Machine-learning estimates, not calculations

estimated DFT-HSE06 run on gallium nitride, pair made of a Mo dopant on a Ga site and a Be dopant on a Ga site (MoGa–BeGa) finished: binding energy (positive if they attract) (Be_Ga(-1) + Mo_Ga(+3) → Be_Ga–Mo_Ga(+2)) = 1.41 eV
ML-DFT-HSE06 run on 2H-tungsten diselenide (P63/mmc, No. 194), pair made of a Ti dopant on a W site and a Ta dopant on a W site (TiW–TaW) finished: binding energy (positive if they attract) (Ta_W(-1) + Ti_W(-1) → Ta_W–Ti_W(-2)) = -0.51 eV
ML-estimated DFT-HSE06 run on silicon, pair made of substitutional N and substitutional K (NSi–KSi) (remark: shallow levels aren't counted) finished: transition level below conduction band (+1/0) = 0.83 eV
ML-estimated DFT-HSE06 run on gallium arsenide, pair made of C in an interstitial position and a Se dopant on an As site (C_i–Se_As) finished: binding energy (positive if they attract) (Se_As(+1) + C_i(-1) + e⁻ → Se_As–C_i(-1)) = 0.78 eV
surrogate DFT-HSE06 run on monoclinic ordered Hf0.5Zr0.5O2 (Pc, No. 7), pair made of a Cu dopant on a Zr site and an Al dopant on a Hf site (CuZr–AlHf), an ordered alloy finished: binding energy (positive if they attract) (Fermi level at the conduction band's bottom) = 0 eV
ML-predicted DFT-r2SCAN run on α-quartz germanium dioxide (P3121, No. 152), diffusion of interstitial C, charge state +2 finished: migration barrier = 1.41 eV
ML-DFT-HSE06 run on C (Fd-3m), Ba on C's site next to Ge on C's site (remark: shallow levels aren't counted) finished: transition level above valence band (+2/+1) = 0.86 eV
surrogate DFT-HSE06 run on ordered zincblende In0.5Ga0.5As (P-4m2, No. 115), diffusion of interstitial Al, charge state +1 finished: migration barrier = 1.03 eV
estimated DFT-HSE06 run on bixbyite indium oxide, pair made of an In monovacancy and a S dopant on an O site (VIn–SO) finished: binding energy (positive if they attract) (Fermi level at mid-gap) = 5.26 eV
ML-predicted DFT-HSE06 run on CaF2 (Fm-3m), Al on Ca's site next to Cu on Ca's site finished: binding energy (positive if they attract) (Al_Ca(+1) + Cu_Ca(+1) → Al_Ca–Cu_Ca(+2)) = 0.26 eV
ML-DFT-HSE06 run on h-boron nitride, pair made of a B monovacancy and an Y dopant on a B site (VB–YB) finished: binding energy (positive if they attract) (Y_B(0) + v_B(0) → Y_B–v_B(0)) = 3.86 eV
surrogate DFT-HSE06 run on hexagonal lanthanum oxide, pair made of a Mo dopant on a La site and a Ge dopant on a La site (MoLa–GeLa) finished: binding energy (positive if they attract) (Ge_La(+1) + Mo_La(+3) → Ge_La–Mo_La(+4)) = 0.39 eV
surrogate DFT-HSE06 run on corundum (alumina), pair made of an O self-interstitial and a Cu dopant on an Al site (O_i–Cu_Al) (remark: shallow levels aren't counted) finished: transition level above valence band (+2/+1) = 0.3 eV
ML-estimated DFT-HSE06 run on 4H-silicon carbide (P63mc, No. 186), pair made of Co in an interstitial position and a C self-interstitial (Co_i–C_i) finished: binding energy (positive if they attract) (Fermi level at the valence band's top) = -0.95 eV
ML-predicted DFT-HSE06 run on germanium, pair made of substitutional C and substitutional Be (CGe–BeGe) finished: binding energy (positive if they attract) (Fermi level at the valence band's top) = 0.05 eV
ML-DFT-HSE06 run on α-quartz SiO2 (P3221), vacancy of O next to interstitial Be (remark: shallow levels aren't counted) finished: transition level above valence band (+2/+1) = 4.06 eV